Task: estimate the ML-PBEsol result for Cr2AlN (P63/mmc).
Answer: shear modulus 128 GPa